{"compound": "SrAs₂O₄", "space_group": "C2", "method": "ML-r2SCAN+rVV10", "remark": "without LO-TO splitting", "highest zone-center phonon [cm⁻¹]": 841}
{"compound": "α-Cr", "system": "Ga in dilute solid solution", "method": "ML-DFT-r2SCAN", "heat of solution from its element [eV]": -0.2}
{"compound": "Na2In2AlGe2As", "space_group": "Cmc21", "method": "ML-DFT-HSE06", "predicted band gap [eV]": 0.7}
{"compound": "Ti", "space_group": "P6₃/mmc", "system": "Nb in dilute solid solution", "method": "ML-DFT-r2SCAN", "heat of solution from its element [eV]": 0.4}